Wherever a method is named below, the value is a machine-learned estimate of what it would give, not a calculation or measurement. Some random noise has been added.

For a system consisting of the TiN(001)/polar orthorhombic hafnia-structured HfO2(100) boundary decorated with 8.7e14 atoms/cm² of S (remark: this method failed a lab check: a work of adhesion's change between two substrates), the surrogate r2SCAN+rVV10 relaxed separation work (lower of the values for leaving the impurity on the film or on the substrate) is 0.5 J m⁻².
Estimated pairing energy (positive if bound) for neutral defects for the Ag_Si-Sb_Si complex in elemental silicon-I (surrogate HSE): about 1.35 eV.
In this work, the relaxed work of separation (cost per unit area of detaching the film, with the impurity on the more favourable face) for the Ni(111)/polar orthorhombic hafnia-structured ZrO2(100) interface after the addition of C at a dose of 5.2e14 cm^-2 (remark: not checked against measurements) at the surrogate r²SCAN level is 0.8 J m⁻².
In surrogate HSE, the pair binding energy for neutral pair from neutral constituents (isolated defects minus complex) associated with the molybdenum-silicon pair (Mo_i–Si_Ge) in quartz-type germanium dioxide is 0.1 eV.
For reference, the surrogate HSE stepwise interstitial binding energy for interstitial C trapped by the vacancy-dopant cluster Mg2V in Ge (remark: all defects neutral) is about 3.7 eV.
For the Pb(001)/WSi2(110) boundary decorated with C at 0.50 monolayer coverage (remark: not checked against measurements), surrogate r²SCAN gives the relaxed separation work as about 1.05 J m⁻².
Result for a substitutional bromine impurity at the oxygen site neighboring a substitutional scandium impurity at the magnesium site in MgO, surrogate HSE level, association energy (neutral defects, positive if bound): 0.41 eV.
With exchange and correlation described by surrogate HSE, the capture energy (drop in energy on adding one neutral interstitial to the neutral cluster) for a complex of one vacancy and four B on adjoining lattice sites in germanium after capturing an interstitial S atom is about 4.2 eV.
For the Cd(0001)/Al-terminated Ti2AlN(0001) interface after the addition of P at 0.57 monolayer coverage (remark: not checked against measurements), surrogate r²SCAN gives the separation energy per unit area (after relaxation, impurity kept on the side that minimizes the energy) as about 0.7 J m⁻².
Here the relaxed separation work for the Pb(001)/TiO2-terminated SrTiO3(001) stack with H at an areal density of 13.2 nm^-2 between the layers (remark: not checked against measurements) is given by surrogate r²SCAN as about 0.0 J m⁻².
If you need the binding energy (positive if they attract) (between neutral defects) for As on Si's site next to Ba on Si's site in zinc-blende SiGe (F-43m, an ordered alloy), surrogate HSE gives 1.1 eV.
The surrogate r²SCAN relaxed separation work for the Pt(001)/Pd-terminated PdCoO2(0001) interface after the addition of Ti at a dose of 1.2e15 cm^-2 (remark: not checked against measurements) is about 5.8 J m⁻².
Surrogate HSE binding energy of the complex (> 0 is attractive) for neutral pair from neutral constituents for a pair made of Ge-site Br and Si-site vanadium in zinc-blende SiGe (F-43m, ordered alloy structure): 1.94 eV.
